## FeCo5 (P-62m), (0001) surface
ML-DFT (r2SCAN) results
r2SCAN-calculated sulfur adsorption energy ΔE_S: -2.21 eV